Predictions of a model fitted to DFT (not calculations):

gallium nitride channel with an a-Zr₀.₈Y₀.₂O₁.₆₃N₀.₁₈ dielectric by ML-r²SCAN with hybrid band edges (remark: a learned potential made the glass; this method failed a lab check) => conduction band offset (insulator relative to the semiconductor) 1.14 eV
corundum-type cobaltic oxide(011̄2) by ML-RPBE => carbon adsorption energy calculated with the RPBE functional 3.41 eV
1L-PtSe₂/niobium diselenide interface by ML-r²SCAN+rVV10 with HSE06 band edges (remark: this method failed a lab check) => Schottky barrier height for electrons 1.34 eV
amorphous Si69Mg17Ta14 oxynitride with 12% N by an ML model of a learned potential => density 3.28 g/cm^3